Values estimated by a neural network (not first-principles results)

1. Fm-3m HfN(100) on I-42d CuGaS2(110): ML-r2SCAN+rVV10 (remark: this method failed a lab check) work of interfacial separation 1.62 J/m2
2. CdO(100) covered by TiO$_2$(112) (I4$_1$/amd): ML-r2SCAN+rVV10 (remark: this method failed a lab check) work of interfacial separation 0.84 J/m2
3. monoclinic Al$_2$O$_3$(100) covered by CuAl(001): ML-r2SCAN+rVV10 (remark: this method failed a lab check) work of interfacial separation 0.70 J/m2
4. Cu$_2$ZnGeSe$_4$(101) covered by cubic GeTe(100): ML-r2SCAN+rVV10 (remark: this method failed a lab check) work of interfacial separation 0.60 J/m2